Rough figures, taken from calculations and perturbed at random.

The energy of segregation from the bulk that approximate r2SCAN (VASP, relaxed) assigns to Se for Si in plane 1 (site 1, with 1 Ti, 3 Ge and 1 Si as neighbours) at a contact of amorphous Ti0.50(Si,Ge)0.50 on Si0.5Ge0.5, sample 21 is about -2.04 eV.
The approximate r2SCAN (Ansatz, unrelaxed) prediction for the change in electron Schottky barrier height of P for Si in plane 2 (site 4, with 1 Ni and 4 Si as neighbours) at a contact of amorphous Ni0.50Si0.50 on Si, sample 2 is about -0.5 eV.
Evaluating the migration energy along [0 0 1] for He migration by the interstitial mechanism in BeO (P63mc, wurtzite, charge 0) with approximate HSE06 gives 1.3 eV.
The approximate r2SCAN data give the migration energy in the (1 -1 2) plane for Au migration by the interstitial mechanism in LaAlO3 (R-3c, rhombohedral, charge -1) as about 1.65 eV.
Method: approximate r2SCAN; property: ΔE_seg (Si0.75Ge0.25 bulk → interface); structure: substitutional N on Ge or Si sites at the Si0.75Ge0.25/Si(001) interface (0.84×10¹⁴ per cm²) (remark: another sort of site lies lower; the alloy is an ordered stand-in; a nearly equal site gives another shift); value: about 0.07 eV.
With the approximate r2SCAN functional, the (1+/0) thermodynamic transition level above the valence band edge for the Zn–C complex (Zn_Ga–C_Ga) in gallium nitride (GaN) works out to 0.45 eV.
For the Hf–C complex (Hf_Al–C_O) in corundum (alumina) (remark: C_O–Hf_Al(-3) has rearranged away from the named sites; the host may rearrange around C_O–Hf_Al(-3)), the (1−/3−) thermodynamic transition level above the valence band edge expected from approximate HSE06 is about 7.6 eV.
The table lists the approximate HSE06 + spin-orbit coupling valence band offset ΔEv (positive if lower in the second layer) for Al0.75Ga0.25As0.6875Sb0.3125/AlAs0.375Sb0.625 on InP(110) as 0.1 eV.
In approximate r2SCAN (VASP, relaxed), the energy of segregation from the bulk associated with Sb for Si in plane 3 (site 1, with 4 Si as neighbours) at a contact of amorphous Ti0.50Si0.50 on Si, sample 7 is about 0.0 eV.
